ML estimates for materials that may not exist (not simulated directly)

Ru₇RhPt₂ intermetallic [R3m] by ML-r2SCAN => single-crystal elastic constant C33 572 GPa
Sr₆Mg₇F₂₆ (strontium magnesium fluoride) [Immm], at T = 300 K by ML-r2SCAN => ω at 90% κph accumulation 322 cm⁻¹
MgGaVF6 [C2] by ML-r2SCAN+U => vibrational free energy at 100 K 46 meV/atom
Ti₀.₈₂Lu₀.₁₈O₁.₉₁ glass by ML-r2SCAN+rVV10 (remark: a learned potential made the glass) => average cation coordination number 5.9